{"formula": "Zr4PMo12FeO48", "sg": "P31m", "xc": "ML-r²SCAN+rVV10", "atomisation energy per atom [eV per atom]": 6.03}